Rough figures, taken from calculations and perturbed at random.

Approximate HSE predicts the binding energy E_b (positive = bound) for neutral pair from neutral constituents for Ga on Sn's site next to Ga on Sn's site in rutile SnO2 (P42/mnm) to be 0.51 eV.
Based on approximate r2SCAN+rVV10, the ideal work of separation for rubidium tetrafluoroaluminate (001) with a ScAlN2(010) [wurtzite (10-10)] overlayer is estimated at 0.43 J m-2.
Question: For Hf migration by the interstitial mechanism in C (Fd-3m, diamond-cubic, charge 0), what is the ΔE_m for 3D migration in approximate HSE? Answer: about 3.37 eV.
The CBO (ZnCl2 − SnS2) obtained with approximate r2SCAN+rVV10 with HSE06 band edges for zinc chloride (100)/tin disulfide (0001) is 3.31 eV.
What does approximate HSE give for the energy at the top of the highest solute-atom jump of Ga migration by the vacancy mechanism in Al2O3 (R-3c, corundum, on Al's site, paired with a vacancy of Al, charge -3)? 2.0 eV.
When Te in Pt at 450 K is treated with approximate r²SCAN, the free energy change per solute atom on segregation from the bulk to grain boundaries is about -0.77 eV.
What does approximate HSE06+SOC give for the VBO (MgSe0.9375Te0.0625 − ZnSe0.3125Te0.6875) of the interface of MgTe0.0625Se0.9375 with ZnTe0.6875Se0.3125, pseudomorphic on MgSe0.9375Te0.0625(001)? about -1.30 eV.
For the W Σ3(111) GB with P substituting for W at the tight site in a 2× supercell, we find the approximate r²SCAN energy of segregation per defect to be about -2.36 eV.
The approximate r2SCAN+rVV10 with HSE06 band edges data give the CBO (TaRuSb − Ba2BiSbO6) for TaRuSb(110)/Ba2BiSbO6(10-14) as 0.51 eV.
Evaluating the binding energy E_b (positive = bound) for (N_O-V_O)^{0} from N_O^{-} + V_O^{+} for a N_O-V_O pair in rhombohedral perovskite LaAlO3 with approximate HSE gives 0.7 eV.
Within approximate HSE, the binding energy E_b (positive = bound) for neutral pair from neutral constituents for a Ge_Al-Zr_Al pair in AlN comes to about 1.46 eV.
The approximate HSE06+SOC result for the CBO (Al0.125Ga0.875As − In0.375Al0.625P) of the interface of Al0.625In0.375P with Ga0.875Al0.125As, pseudomorphic on GaAs(001) is 0.19 eV.
